Surrogate-model predictions

[surrogate r2SCAN+rVV10] orthorhombic Ag3Sn(001) with an orthorhombic BaAg2(011) overlayer: interfacial work of separation = 1.37 J/m²